Machine-learning estimates, not calculations

Compound, System, Theory, Result
BeO, "Te(O) diffusing via V(O) with charge +1, wurtzite", surrogate r2SCAN, hopping barrier for long-range diffusion 4.9 eV
monoclinic HfO2, +3 state of Re atom at an interstitial site, ML-predicted r2SCAN, migration barrier 3.08 eV